Rough figures, taken from calculations and perturbed at random.

Approximate r2SCAN+rVV10 with HSE06 band edges predicts the φBp for cubic YMg(111) on top of hexagonal GaS(0001) (remark: this method failed a lab check: a barrier's change between two metals on one substrate) to be about 1.2 eV.
Entry for a-SiO2 with a NiW overlayer (remark: a learned potential made the glass): approximate DFT (r2SCAN) work of adhesion Wad for rigid separation = about 1.59 J/m2.
The binding energy Eb for La(Hf) (q = 0) + Sr(Hf) (q = +1) → (La(Hf)-Sr(Hf)) (q = +1) (isolated defects minus complex) for a nearest-neighbor La(Hf)–Sr(Hf) pair in ordered Hf0.5Zr0.5O2 (Pc, an ordered alloy) (remark: the host may rearrange around La_Hf–Sr_Hf(+1); the host may rearrange around Sr_Hf(+1)), according to approximate hybrid DFT (HSE06), is 0.1 eV.
The short answer is that the approximate hybrid DFT (HSE06) binding energy Eb for C(B) (q = +1) + N(B) (q = +1) → (C(B)-N(B)) (q = +2) (isolated defects minus complex) for a nearest-neighbor C(B)–N(B) pair in h-BN is about -1.37 eV.
In the case of a nearest-neighbor Va(Ga)–H(i) pair in AsGa (remark: v_Ga–H_i can rearrange into a lower defect), the transition level ε(-/0) measured down from the CBM from approximate hybrid DFT (HSE06) is 0.5 eV.
Property: Em along [0 1 0]; system: Br interstitial migration in ordered crystalline GaInO4Zn (q = +1); approximate hybrid DFT (HSE06) value: 1.3 eV.
For tetragonal HgCdTe2(100) [zincblende (110)]/rhombohedral AlF3(01-12), we find the approximate r2SCAN+rVV10 with HSE06 band edges conduction band offset Ec(HgCdTe2) − Ec(AlF3) to be about -3.4 eV.
The table lists the approximate DFT (r2SCAN) lowest total energy found for defects 4.37 Å apart minus that of the nearest pair in the +1 charge state for Si on Al's site next to Y on Al's site in wurtzite AlN (P63mc) as 0.01 eV.
Question: For a PtTeSe/GaS van der Waals heterostructure (remark: this method failed a lab check: barrier for holes), what is the valence band offset Ev(GaS) − Ev(PtTeSe) in approximate r2SCAN+rVV10 with HSE06 band edges? Answer: -1.00 eV.
For a nearest-neighbor Ta(Zr)–O(i) pair in monoclinic O2Zr, the approximate DFT (r2SCAN) metastable transition level ε(-/0) measured from the VBM is about 0.98 eV.
Using approximate hybrid DFT (HSE06), we find that the migration barrier for 3D percolation for Zn migration by the interstitial mechanism in AlAs (F-43m, zinc-blende, charge 0) is 1.06 eV.
Method: approximate hybrid DFT (HSE06); property: binding energy Eb for neutral defects (isolated defects minus complex); structure: C on As's site next to C on As's site in zinc-blende GaAs (F-43m); value: about -0.7 eV.
Approximate DFT (r2SCAN) predicts the E_seg per defect for the Rh Σ5(210) GB with interstitial B (site 1) and substitutional P (large-volume site) to be -1.3 eV.
In approximate DFT (r2SCAN), the strongest segregation energy associated with Ti alloyed with Pd (T = 600 K) is -0.47 eV.
In the approximate hybrid DFT (HSE06) description of a nearest-neighbor Zr(Hf)–O(i) pair in ferroelectric orthorhombic HfO2, the binding energy Eb for neutral defects (isolated defects minus complex) is about -0.27 eV.
